According to ML-RPBE, the AlBiGe2(110) surface (Cc, monoclinic) has an adsorption energy of C by RPBE of 3.37 eV.

According to ML-DFT (r2SCAN), ordered Mg0.75Zn0.25O (P-43m, cubic) has a predicted band gap of 3.25 eV.

At the ML-DFT (r2SCAN) level, the (011) surface of Ca2Cu2Al (Immm) shows a surface energy of 0.82 J/m².

According to ML-DFT (PBEsol), Ti6CrSn2 (I-4m2) has a shear modulus of 44.8 GPa.

At the ML-r2SCAN+rVV10 with HSE06 band edges level, C incorporated on the Se sublattice (C_Se) in Cd2HgSe3 (Cc, monoclinic) (remark: further charges may be stable) shows a transition level above valence band (0/-1) of 0.55 eV.

At the ML-r2SCAN+rVV10 level, Fm-3m PtIn2(110) on R-3m As(0001) (remark: this method failed a lab check) shows a work of separation of 0.80 J/m².

At the ML-r2SCAN+rVV10 level, Cu2RaS2 (I4/mmm, tetragonal) shows an energy of formation of -1.07 eV per atom.

According to ML-DFT (r2SCAN), the TaC/AlGaSb2(001) interface has an interface energy of 1.51 J/m².

According to an ML model of a dielectric-dependent hybrid + spin-orbit coupling, a BaTiO3/Y0.5Bi0.5ScO3 heterostructure, (001) orientation, at the in-plane lattice constant of SrSn0.75Ti0.25O3 (remark: this method failed a lab check) has an electron barrier from the first layer into the second of 1.70 eV.

At the ML-r2SCAN with HSE06's shift level, (HfO2)0.64(SiO2)0.17(ZrO2)0.1(TiO2)0.09 glass (remark: a learned potential made the glass; this method failed a lab check) shows a predicted Tauc gap of 4.48 eV.

At the ML-r2SCAN and r2SCAN+rVV10 level, ordered SiSe0.5S1.5 (Cm, monoclinic) shows a static permittivity of 5.03.

At the ML-r2SCAN+rVV10, from the Fermi surface level, BaSnSe2F (P4/nmm) shows a mean plasma frequency of 3.15 eV.

At the ML-r2SCAN+rVV10 level, Bi8P3Se10Si3Y8 (P1, triclinic) shows a bulk modulus of 57 GPa.

According to ML-r2SCAN+U+rVV10, AgCl6K2V (C2/m, monoclinic) (remark: without LO-TO splitting) has a top optical phonon of 322 cm⁻¹.

At the ML-DFT (r2SCAN) level, Ce2S5Sn (Pbam, orthorhombic) shows a shear modulus of 40.4 GPa.

At the ML-hybrid DFT (HSE06) level, Mg incorporated on the Cu sublattice (Mg_Cu) in CuO2Y (P63/mmc, hexagonal) (remark: further charges may be stable) shows a transition level above valence band (0/-1) of 2.75 eV.

According to ML-DFT (r2SCAN), BiCuF5 (C2/c, monoclinic) has a predicted band gap of 1.61 eV.

According to ML-r2SCAN+rVV10, bilayer MoCu2Se4 (remark: this method failed a lab check) has a work of separation of 0.316 J/m².

According to ML-DFT (r2SCAN), the NbPdW2(112) surface (P42/mmc, tetragonal) has a work function of 4.27 eV.

At the ML-r2SCAN+rVV10 level, SiC(110) [F-43m] on top of orthorhombic Zn2SnO4(101) [spinel (111)] (remark: this method failed a lab check) shows a work of separation of 2.22 J/m².

At the ML-r2SCAN+rVV10 with HSE06 band edges level, a trigonal Ta2N(11-2-1)/monoclinic SrSiO3(11-1) stack (remark: this method failed a lab check) shows an electron barrier of 1.42 eV.

At the ML-hybrid DFT (HSE06) level, C4H12GaTe (P4/nmm, tetragonal) shows a predicted band gap of 4.15 eV.

According to ML-DFT (r2SCAN), LiO4RhTi (Aea2, orthorhombic) has a bulk modulus of 147 GPa.

At the ML-DFT (r2SCAN) level, the (0001) surface of Ta3Ti5Al (P3m1) shows a surface energy of 2.23 J/m².

At the ML-HSE06 + spin-orbit coupling level, a ZnS0.5625Te0.4375/InP heterostructure, (001) orientation, at the in-plane lattice constant of InP (remark: this method failed a lab check) shows an electron barrier from the first layer into the second of -0.61 eV.

At the ML-r2SCAN+rVV10 with HSE06 band edges level, cubic SnF3(111) on monoclinic GdTaO4(010) (remark: 4f levels left out) shows a valence offset (film less substrate) of 0.98 eV.

According to ML-r2SCAN+rVV10, amorphous Ni89Zr11 oxide (remark: a learned potential made the glass) has a formation energy of -1.77 eV/atom.

At the ML-DFT (r2SCAN) level, BeNb on amorphous Al2O3 (remark: a learned potential made the glass) shows a unrelaxed work of separation of 2.69 J/m².

At the ML-DFT (r2SCAN) level, Mn2Fe2Se7 (Fd-3m) shows a shear modulus of 25.6 GPa.

According to ML-r2SCAN with hybrid band edges, amorphous Si0.6Dy0.4O1.54N0.17 on GaN (remark: a learned potential made the glass; this method failed a lab check; 4f levels left out) has an electron barrier of 2.86 eV.

According to ML-r2SCAN+rVV10 with HSE06 band edges, a tetragonal FePt(001)/monoclinic Ta2O5(110) stack (remark: this method failed a lab check) has an electron barrier of 0.89 eV.

According to ML-DFT (r2SCAN), CsBeH2 (Pmn21) (remark: without LO-TO splitting) has a top optical phonon of 1771 cm⁻¹.